# A fitted model's guesses for possibly hypothetical materials (not calculations)

Q: What does ML-r2SCAN+rVV10 give for an AlAs(1 1 0) slab in #136?
A: The surface energy is 0.75 J/m².

Q: What does ML-r2SCAN give for Co₀.₄₈Fe₀.₄₃Y₀.₀₉ metallic glass (remark: a learned potential made the glass)?
A: The formation energy is 0.04 eV/atom.

Task: estimate the ML-r2SCAN with HSE06 band edges result for Rb on Cd's site in RbCdSbS3 in Cm (remark: further charges may be stable).
Answer: transition level above valence band (0/-1) 0.78 eV

Task: estimate the ML model of a dielectric-dependent hybrid with spin–orbit coupling result for a NaₓAg₁₋ₓNbO₃ (x = 0.5)/LaGaO₃ heterostructure grown on SrTiO₃(001) (remark: this method failed a lab check).
Answer: electron barrier from the first layer into the second 2.47 eV

Q: What does ML-r2SCAN give for Zr₂CrLa in #123?
A: The formation energy is 0.11 eV per atom.

Q: What does ML-r2SCAN+rVV10 with HSE06 band edges give for P63/mmc Lu(0001) on C2/c Ta2O5(110) (remark: this method failed a lab check)?
A: The electron barrier is 0.40 eV.

Q: What does ML-r2SCAN give for CaMg₁₄Mn in #38?
A: The plasma frequency is 4.48 eV.

Q: What does ML-r2SCAN with HSE06 band edges give for a lithium atom occupying a mercury lattice site in Ag₂HgSiS₄ in #121 (remark: further charges may be stable)?
A: The transition level above valence band (0/-1) is 0.08 eV.

Q: What does ML-r2SCAN+rVV10 give for C₉H₁₀ClN₃O in #2?
A: The hole mass is 7.8 m_e.

Task: estimate the ML-HSE06 result for the (100) surface of CaAgTeF in P4/nmm (from the bulk band edges).
Answer: ionization potential 4.45 eV

Q: What does ML-HSE06 give for CuMnTe₄ in #14?
A: The predicted band gap is 0.00 eV.

Task: estimate the ML-r2SCAN+rVV10 result for amorphous silicon-carbon-hydrogen (15 at.% Si, 52 at.% C and 33 at.% H, mass density 1.384 g cm⁻³) (remark: a learned potential made the glass).
Answer: formation energy 0.22 eV/atom

Q: What does ML-PBEsol give for Y3Al6OsPd21 in P-3m1?
A: The resistivity at 300 K is 23.5 μΩ cm.

Task: estimate the ML-r2SCAN with HSE06 band edges result for the Co₂P/GaN(0001) interface (remark: this method failed a lab check).
Answer: electron barrier 0.91 eV

Q: What does an ML model of the study of adsorption in HSE06+D4 (starting from r2SCAN's structures) give for a Ca₅Y₁₈Ti₁₀(0 0 1) slab in #63?
A: The adsorption energy of CO by HSE06+D4 is -3.42 eV.

Task: estimate the ML-r2SCAN+rVV10 result for amorphous silicon magnesium boron oxynitride (Mg/(Si+Mg+B) = 0.3, B/(Si+Mg+B) = 0.08, N/(N+O) = 0.35) (remark: a learned potential made the glass).
Answer: formation energy -2.24 eV/atom